Approximate values: calculated results with some random noise added.

Estimated highest transition state energy for dopant hopping for Cl migration by the vacancy mechanism in Y2O3 (Ia-3, bixbyite, on O's site, paired with a vacancy of O, charge +3) (approximate HSE): about 0.9 eV.
In approximate r²SCAN, the highest transition state energy for dopant hopping associated with Cl migration by the vacancy mechanism in WS2 (P63/mmc, bulk 2H, on S's site, paired with a vacancy of S, charge +1) (remark: At the highest saddle the closed shell isn't the lowest electronic state) is 2.95 eV.
The approximate HSE data give the highest transition state energy for dopant hopping for the Se–vacancy pair moving on the S sublattice in hexagonal tungsten disulfide (P63/mmc, bulk 2H, neutral charge state) (remark: At the highest saddle the closed shell isn't the lowest electronic state; If the spin changes on the way, to 2 unpaired electrons, the barrier in r2SCAN could be as low as 3.18 eV; If the spin changes on the way, to 2 unpaired electrons, the barrier in HSE06 could be as low as 3.23 eV) as about 3.2 eV.
In the case of the N–vacancy pair moving on the C sublattice in hexagonal silicon carbide (P63mc, 4H, 2+ charge state, unpaired electrons: 1), the highest transition state energy for dopant hopping from approximate HSE is 4.51 eV.
The highest transition state energy for dopant hopping obtained with approximate r²SCAN for S migration by the vacancy mechanism in MgO (Fm-3m, rock-salt, on O's site, paired with a vacancy of O, charge +2) is 2.2 eV.
Here the highest transition state energy for dopant hopping for Sn migration by the vacancy mechanism in Al2O3 (R-3c, corundum, on Al's site, paired with a vacancy of Al, charge -2) (remark: 1 of the search's elastic bands or relaxations gave no result, which could hide a lower path) is given by approximate HSE as 1.51 eV.
